GaHf₅Se₈ (space group C2/m)
functional: ML-DFT (r2SCAN)
absorption cross section per unit volume of a small sphere in water from 400 to 700 nm: 14 μm²/μm³

Mn₂AsSe₂ (space group R-3m)
functional: ML-r2SCAN+rVV10
absorption cross section per unit volume of a small sphere in water from 400 to 700 nm: 21 μm²/μm³

Y12Pd5Ge (space group Immm)
functional: ML-DFT (r2SCAN)
absorption cross section per unit volume of a small sphere in water from 400 to 700 nm: 21 μm²/μm³

Zr6SiO2N3 (space group C2/m)
functional: ML-DFT (r2SCAN)
absorption cross section per unit volume of a small sphere in water from 400 to 700 nm: 21 μm²/μm³

Sc3Au2Zn4 (space group C2/m)
functional: ML-DFT (r2SCAN)
absorption cross section per unit volume of a small sphere in water from 400 to 700 nm: 22 μm²/μm³

La₂Ir₄Ru₂Ge (space group I4/mmm)
functional: ML-DFT (r2SCAN)
absorption cross section per unit volume of a small sphere in water from 400 to 700 nm: 13 μm²/μm³

SrPdIn2Ge (space group I4mm)
functional: ML-DFT (r2SCAN)
absorption cross section per unit volume of a small sphere in water from 400 to 700 nm: 14 μm²/μm³

CuZr₄S₈ (space group F-43m)
functional: ML-DFT (r2SCAN)
absorption cross section per unit volume of a small sphere in water from 400 to 700 nm: 12 μm²/μm³

AlGe (space group Cmc2₁)
functional: ML-DFT (r2SCAN)
absorption cross section per unit volume of a small sphere in water from 400 to 700 nm: 10 μm²/μm³

Ba2MgBi6 (space group C2/m)
functional: ML-r2SCAN+rVV10
absorption cross section per unit volume of a small sphere in water from 400 to 700 nm: 17 μm²/μm³

Ba₈YZn₆Pd₄ (space group P3m1)
functional: ML-DFT (r2SCAN)
absorption cross section per unit volume of a small sphere in water from 400 to 700 nm: 35 μm²/μm³

CsPd₅AlS₂ (space group P4/mmm)
functional: ML-DFT (r2SCAN)
absorption cross section per unit volume of a small sphere in water from 400 to 700 nm: 22 μm²/μm³

Ti₄GeN₃ (space group P6₃/mmc)
functional: ML-r2SCAN+rVV10
absorption cross section per unit volume of a small sphere in water from 400 to 700 nm: 21 μm²/μm³

La₂Ag₃Pd₄Hf (space group P-4m2)
functional: ML-DFT (r2SCAN)
absorption cross section per unit volume of a small sphere in water from 400 to 700 nm: 19 μm²/μm³

CaDySb (space group Cmcm)
functional: ML-r2SCAN+rVV10
absorption cross section per unit volume of a small sphere in water from 400 to 700 nm: 10 μm²/μm³

HfNbGaC (space group P-3m1)
functional: ML-DFT (r2SCAN)
absorption cross section per unit volume of a small sphere in water from 400 to 700 nm: 12 μm²/μm³